Machine-learning estimates for known or invented materials

compound, symmetry, system, functional, remark, result
Mg3Al2S6(10-10) surface, "R3, rhombohedral", -, ML-r2SCAN, -, surface energy 0.58 J m-2
RhSb2O, "Pmn2_1, orthorhombic", -, ML-r2SCAN, -, E_f -0.67 eV atom⁻¹
Y2VAsO8, Cmmm, "O migration by the vacancy mechanism, charge: -2, path: the easiest", ML-HSE06 on a learned potential's paths, -, activation barrier for hopping 0.79 eV
amorphous Hf54N46 oxynitride with 41% N, -, -, ML-r²SCAN with HSE06's shift, a learned potential made the glass; this method failed a lab check, predicted Tauc gap 3.38 eV
Cs3Al2CdH11, "P2_1, monoclinic", -, ML-r²SCAN+rVV10, -, predicted band gap E_g 4.05 eV
C14H26MnO20S2, "P-1, triclinic", -, ML-r²SCAN+U and HSE06, -, optical permittivity ε_opt 2.68
Ca5Ag3 on O-terminated diamond(110), -, -, ML-r²SCAN with HSE06 band edges, this method failed a lab check, φ_Bn 3.26 eV
Ca3GeSe2S2, "P2_1, monoclinic", -, ML-r²SCAN+rVV10, -, hole mass 0.60 mₑ
"amorphous magnesium aluminum silicon titanium oxide (Al/(Mg+Al+Si+Ti) = 0.29, Si/(Mg+Al+Si+Ti) = 0.08, Ti/(Mg+Al+Si+Ti) = 0.05)", -, -, an ML model of a learned potential, -, dens. 2.93 g/cc
amorphous Ta85Hf15 oxide, -, -, ML-r²SCAN+rVV10, a learned potential made the glass, formation energy per atom (E_form) -3.12 eV atom⁻¹
ZrTaC2, "I4_1/amd, tetragonal", -, ML-r2SCAN, -, electrical resistivity at 300 K 19.1 μΩ-cm
Ca2HfZrO6, P21/c, "neutral O vacancy, O-rich", ML-PBE0, -, E_form 7.13 eV